A fitted model's guesses for real and hypothetical materials (not simulated directly):

orthorhombic Al4CO4(110)/cubic ZrO2(111)
functional: ML-r2SCAN+rVV10 with HSE06 band edges
band offset CBM(Al4CO4) − CBM(ZrO2): 1.22 eV